Output of a DFT surrogate for known or invented materials (not simulated directly).

| compound | space group | case | theory | remark | result |
|---|---|---|---|---|---|
| 6H-SiC(0001̄)–Ga interface | - | - | ML-r2SCAN with HSE06 band edges | this method failed a lab check | electron barrier 2.18 eV |
| orthorhombic Sc₂TeS₂ | Fdd2 | - | ML-r2SCAN | - | electronic permittivity by r2SCAN 9.0 |
| trigonal HoAlSi₂(101̄2) surface | P3̄m1 | - | ML-r2SCAN | - | work function 4.02 eV |
| tetragonal PaOF | P4₁2₁2 | - | ML-r2SCAN+U | - | bulk modulus 148 GPa |
| tetragonal ZnSi₆P₂(1 0 0) surface | I4₁/amd | from the bulk band edges | ML-r2SCAN | - | ionization energy 4.98 eV |
| hexagonal Tb(0001) contact to monoclinic Ta₂O₅(100) | - | - | ML-r2SCAN+rVV10 with HSE06 band edges | this method failed a lab check; 4f levels left out | electron barrier 0.40 eV |
| brownmillerite-type Ca₂Al₂O₅(010) with a trigonal HfS₂(0001) overlayer | - | - | ML-r2SCAN+rVV10 with HSE06 band edges | - | valence offset (film less substrate) 0.43 eV |
| monoclinic PbIn₂UF₈ | P2/m | - | ML-r2SCAN+rVV10 | - | mean electron effective mass 23.1 m_e |
| P63/mmc Ti(10-11) on I-4 ZnIn2Te4(100) | - | - | ML-r2SCAN+rVV10 | this method failed a lab check | work of separation 2.14 J/m² |
| Si₀.₆₅H₀.₂₉N₀.₀₆ glass (2.274 g/cc) | - | - | ML-r2SCAN+rVV10 | a learned potential made the glass | formation energy 0.12 eV/atom |
| orthorhombic TiRuRhIr | Pmmm | - | ML-r2SCAN | - | phonon-limited resistivity at 300 K 15.3 μΩ cm |
| rhombohedral AgZn₂GaO₄ | R3 | pair of Zn_Ga and Ga_Zn antisite defects, charge: 0 | ML-r2SCAN | - | energy to exchange two nearby atoms 0.36 eV |
| interface between crystalline Si₃Mo and a-ZrO₂ | - | - | ML-r2SCAN | a learned potential made the glass; this method failed a lab check | effective work function 3.89 eV |
| NdTh8 | I4/mmm | (301) surface | ML-r2SCAN | - | work function 3.54 eV |
| amorphous Zn41Sn23Fe20Ge16 oxide | - | - | ML-r2SCAN+rVV10 | a learned potential made the glass | formation energy -1.75 eV/atom |
| film of fcc Co(111) on rhombohedral Ga₇Te₁₀(011̄2) | - | - | ML-r2SCAN+rVV10 | this method failed a lab check | work of separation 1.72 J/m² |
| Rh(001) coating on Ta₂O₅(100) (B-type pentoxide type) | - | - | ML-r2SCAN+rVV10 | this method failed a lab check | work of separation 1.55 J/m² |
| Al₀.₆₁Sc₀.₂₆Si₀.₀₈Ti₀.₀₅O₁.₅₆₅ glass | - | - | an ML model of a learned potential | - | density 3.12 g/cm³ |
| Sr2CrSnO6 | C2/m | (110) surface | ML-r2SCAN | - | surface energy 1.23 J/m2 |
| CrSi2O7 | C2 | - | ML-r2SCAN | - | electronic permittivity 2.88 |
| BiGaF6 | R-3 | - | ML-r2SCAN+U and HSE06 | - | static dielectric constant 9.8 |
| Si₀.₀₆₂₅Ge₀.₉₃₇₅–Ge heterointerface, strained to Si (001) | - | - | ML-HSE06 with spin–orbit coupling | this method failed a lab check | hole barrier from the first layer into the second -0.07 eV |
| cubic CaTiF₆ | Fm3̄m | - | ML-HSE06 | - | estimated band gap 7.19 eV |
| β-Al₁.₅Ga₀.₅O₃–β-Al₀.₇₅In₀.₂₅GaO₃ heterointerface, strained to β-Al₀.₂₅Ga₁.₇₅O₃ (010) | - | - | an ML model of a dielectric-dependent hybrid with spin–orbit coupling | this method failed a lab check | hole barrier from the first layer into the second -0.15 eV |